formula	symmetry	method	remark	result
film of cubic RuAl(100) on tetragonal CdAs2(110)	-	ML-r2SCAN+rVV10 with HSE06 band edges	this method failed a lab check	electron barrier 0.07 eV
Pb2Be4O7	P63mc, no. 186	ML-r2SCAN	-	static dielectric constant 26.5